Estimated by a model fitted to DFT

With ML-estimated DFT-HSE06, we obtain for As on C's site next to B on C's site in 4H-SiC in P63mc a binding energy of the complex (As_C^{•} + B_C^{×} → (As_C-B_C)^{•}, energy cost of separating the pair) of 0.36 eV.

With ML-DFT-HSE06, we obtain for a defect pair of the N interstitial and Hf-site Y (N_i–Y_Hf) in HfO2 (hafnium oxide) in Pca21 a binding energy of the complex (neutral defects, energy cost of separating the pair) of 2.33 eV.